Approximate values from a learned model for materials that may not exist (not simulated directly)

We ran ML-r2SCAN meta-GGA on InBiO3 (C2/c) (at 300 K) and found that its κ_lat without phonon-isotope scattering is 2.37 W m-1 K-1.
We ran ML-r²SCAN+U on CoZnO3 (P-1) (T/K = 300) and found that its κ_lat without phonon-isotope scattering is 10.6 W m-1 K-1.
When CaTi4(AsO4)6 (R-3) (T/K = 300) is calculated with ML-r2SCAN meta-GGA, the κ_lat without phonon-isotope scattering is 1.46 W m-1 K-1.
When AlO2 (P21/c) (T/K = 300) is calculated with ML-r²SCAN+U, the κ_lat without phonon-isotope scattering is 37 W m-1 K-1.
We ran ML-r2SCAN meta-GGA on Ga2ZnO4 (C2/m) (T/K = 300) and found that its κ_lat without phonon-isotope scattering is 9.9 W m-1 K-1.
We ran ML-r²SCAN+U on CuBeCoO3 (R3m) (T/K = 300) and found that its κ_lat without phonon-isotope scattering is 90 W m-1 K-1.
When Li9Po2SBrCl2 (P21/c) (temperature: 300) is calculated with ML-r2SCAN meta-GGA, the isotopically pure average lattice thermal conductivity at 300 K (r2SCAN, BTE) is 0.83 W m-1 K-1.
We ran ML-r²SCAN+rVV10 on AgInAl4O8 (C2) and found that its isotopically pure average lattice thermal conductivity at 300 K (r2SCAN, BTE) is 3.9 W m-1 K-1.